A fitted model's guesses for known or invented materials.

ML-r2SCAN+U run on Li2YAlCoTe3O3 (space group #2) finished: volume = 18.4 Å3/atom
ML-r2SCAN run on Hf10Ge4Si8PbTe (space group Pmmn) finished: volume = 18.3 Å3/atom
ML-r2SCAN run on AlGa3Bi3Pd3O14 (space group #123) finished: volume = 12.3 Å3/atom
ML-r2SCAN+U run on Y4Ga2Ni4Ge2O17 (space group #2) finished: volume = 11.3 Å3/atom